Output of a DFT surrogate (not first-principles results)

[ML-HSE06 with spin–orbit coupling] GaAs/Al0.25Ga0.75As0.625Sb0.375 on GaAs(110) (remark: this method failed a lab check): ΔE_v (first layer relative to the second layer) = -0.5 eV
[ML-HSE06 with spin–orbit coupling] In0.25Ga0.75As0.75Sb0.25/InxGa1−xAs (x = 0.8125) heterojunction on a (001) InP substrate (remark: this method failed a lab check): ΔE_v (first layer relative to the second layer) = 0.2 eV
[ML-HSE06 with spin–orbit coupling] CdSe1−xTex (x = 0.8125)/indium antimonide heterojunction on a (110) CdTe substrate (remark: this method failed a lab check): ΔE_v (first layer relative to the second layer) = -0.8 eV
[ML-HSE06 with spin–orbit coupling] AlP0.25Sb0.75/InAs on GaSb(110) (remark: this method failed a lab check): ΔE_v (first layer relative to the second layer) = 0.1 eV
[ML-HSE06 with spin–orbit coupling] In0.3125Ga0.6875As0.25P0.75/Al0.875Ga0.125As0.6875Sb0.3125 on GaAs(001) (remark: this method failed a lab check): ΔE_v (first layer relative to the second layer) = -0.4 eV
[ML-HSE06 with spin–orbit coupling] zinc telluride/Hg0.25Cd0.625Mg0.125Te heterojunction on a (110) GaSb substrate (remark: this method failed a lab check): ΔE_v (first layer relative to the second layer) = -0.3 eV
[ML-HSE06 with spin–orbit coupling] CdxMg1−xSe (x = 0.875)/In0.9375Ga0.0625As0.5P0.5 heterojunction on a (110) GaSb substrate (remark: this method failed a lab check): ΔE_v (first layer relative to the second layer) = -0.8 eV
[ML-HSE06 with spin–orbit coupling] In0.1875Ga0.8125As0.625Sb0.375/In0.25Al0.3125Ga0.4375As0.25Sb0.75 heterojunction on a (001) InAs substrate (remark: this method failed a lab check): ΔE_v (first layer relative to the second layer) = 0.1 eV
[ML-HSE06 with spin–orbit coupling] ZnS1−xTex (x = 0.875)/aluminum arsenide heterojunction on a (001) AlP substrate (remark: this method failed a lab check): ΔE_v (first layer relative to the second layer) = 0.8 eV
[ML-HSE06 with spin–orbit coupling] In0.25Al0.4375Ga0.3125As/In0.625Al0.3125Ga0.0625As0.75Sb0.25 heterojunction on a (110) GaSb substrate (remark: this method failed a lab check): ΔE_v (first layer relative to the second layer) = -0.1 eV
[ML-HSE06 with spin–orbit coupling] In0.0625Ga0.9375As0.125P0.875/gallium arsenide heterojunction on a (001) InP substrate (remark: this method failed a lab check): ΔE_v (first layer relative to the second layer) = -0.2 eV
[ML-HSE06 with spin–orbit coupling] AlAs0.8125Sb0.1875/AlP on In0.6875Al0.3125P(001) (remark: this method failed a lab check): ΔE_v (first layer relative to the second layer) = 0.5 eV
[ML-HSE06 with spin–orbit coupling] In0.1875Al0.125Ga0.6875As/In0.1875Al0.8125As0.8125P0.1875 heterojunction on a (001) AlAs substrate (remark: this method failed a lab check): ΔE_v (first layer relative to the second layer) = 0.5 eV
[ML-HSE06 with spin–orbit coupling] gallium nitride/In0.125Al0.625Ga0.25N heterojunction on a (0001) ZnO substrate (remark: this method failed a lab check): ΔE_v (first layer relative to the second layer) = 0.3 eV
[ML-HSE06 with spin–orbit coupling] ZnSe1−xTex (x = 0.5)/Al0.875Ga0.125As0.8125Sb0.1875 heterojunction on a (001) InP substrate (remark: this method failed a lab check): ΔE_v (first layer relative to the second layer) = -0.3 eV
[ML-HSE06 with spin–orbit coupling] Zn0.0625Cd0.9375S0.0625Se0.9375/InxGa1−xAs (x = 0.3125) heterojunction on a (110) Si0.65625Ge0.34375 substrate (remark: this method failed a lab check): ΔE_v (first layer relative to the second layer) = -0.8 eV
[ML-HSE06 with spin–orbit coupling] gallium arsenide/AlxGa1−xAs (x = 0.4375) heterojunction on a (001) InP substrate (remark: this method failed a lab check): ΔE_v (first layer relative to the second layer) = 0.2 eV
[ML-HSE06 with spin–orbit coupling] InxGa1−xAs (x = 0.9375)/gallium arsenide heterojunction on a (001) InP substrate (remark: this method failed a lab check): ΔE_v (first layer relative to the second layer) = 0.0 eV
[ML-HSE06 with spin–orbit coupling] In0.25Ga0.75As0.1875Sb0.8125/AlxGa1−xSb (x = 0.1875) heterojunction on a (001) GaSb substrate (remark: this method failed a lab check): ΔE_v (first layer relative to the second layer) = 0.0 eV
[ML-HSE06 with spin–orbit coupling] In0.5625Al0.125Ga0.3125As/In0.5Al0.5As0.3125P0.6875 heterojunction on a (001) GaSb substrate (remark: this method failed a lab check): ΔE_v (first layer relative to the second layer) = 0.3 eV
[ML-HSE06 with spin–orbit coupling] magnesium selenide/InxGa1−xAs (x = 0.4375) heterojunction on a (110) MgSe substrate (remark: this method failed a lab check): ΔE_v (first layer relative to the second layer) = -1.9 eV
[ML-HSE06 with spin–orbit coupling] In0.375Al0.1875Ga0.4375As/In0.25Al0.75As0.375Sb0.625 heterojunction on a (001) GaP substrate (remark: this method failed a lab check): ΔE_v (first layer relative to the second layer) = -0.6 eV
[ML-HSE06 with spin–orbit coupling] zinc selenide/GaAs1−xPx (x = 0.4375) heterojunction on a (110) CdS substrate (remark: this method failed a lab check): ΔE_v (first layer relative to the second layer) = -0.8 eV
[ML-HSE06 with spin–orbit coupling] In0.125Ga0.875P/In0.4375Ga0.5625As on GaP(001) (remark: this method failed a lab check): ΔE_v (first layer relative to the second layer) = -0.8 eV